Note: every value here is a machine-learned estimate of the named method's result; none was calculated or measured. Some random noise has been added.

Going by ML-estimated HSE06, the pairing energy (isolated neutral defects minus neutral pair, positive if bound) for a substitutional Zr atom and substitutional N on the Ge site on neighbouring sites in germanium should be 2.8 eV.
ML-estimated HSE06 predicts the interstitial trapping energy (energy before capture minus energy after, neutral charge states throughout) for Ge containing the Na interstitial attached to the InV cluster to be about 1.7 eV.
If ML-estimated HSE06 is used for Na occupying one Ge site in the first coordination shell of Sc at an interstitial site in SiGe, ordered as zinc blende (the real alloy is random), the resulting pair binding energy (neutral charge states, negative if unbound) is about 3.34 eV.
For reference, the ML-estimated HSE06 pair binding energy for the P_Ge substitutional defect and an interstitial C atom on neighbouring sites in SiGe (remark: all defects neutral) is 1.65 eV.
If you need the interstitial binding energy (relative to the existing neutral cluster and a distant neutral interstitial, positive if bound) for the complex formed when a single Zr interstitial joins a vacant site bordered by four Sb in substitutional positions in germanium, ML-estimated HSE06 gives 1.9 eV.
Using ML-estimated HSE06, we find that the trap binding energy (last interstitial only, all species neutral, positive if trapped) for a vacancy whose nearest neighbours include two Te in Ge (Fd-3m) after capturing Fe at an interstitial site is about 2.3 eV.
Turning to the dopant-decorated vacancy B3V in silicon (remark: all defects neutral), the ML-estimated HSE06 total cluster binding energy amounts to about 1.84 eV.
The ML-estimated HSE06 value of the binding energy (energy released when two neutral defects form a neutral pair) for Nb at an interstitial site and the Ta interstitial on neighbouring sites in silicon is 0.8 eV.
We report the ML-estimated HSE06 defect binding energy (pair and separate parts all uncharged, positive means bound) for Mo at an interstitial site with an extra Ti atom between lattice sites as its nearest neighbour in Ge as about 1.7 eV.
For one S atom in an interstitial position paired with one Ca atom in place of a host Ge atom at nearest-neighbour distance in germanium, the pair stabilization energy (energy saved by combining two neutral defects into a neutral complex) at the ML-estimated HSE06 level of theory is 1.82 eV.
The table lists the ML-estimated HSE06 pair binding energy (neutral charge states, negative if unbound) for a vacancy left by a missing Ge atom directly beside a single vanadium atom replacing Si in SiGe, ordered as zinc blende (the real alloy is random) as 2.63 eV.
